ML-HSE06+SOC predicts that ZnMgSe (Zn fraction 0.25)/InAsP (P fraction 0.4375) on a (001) GaSb substrate (remark: this method failed a lab check) has a valence-band edge of Zn0.25Mg0.75Se above that of InAs0.5625P0.4375 of -1.24 eV.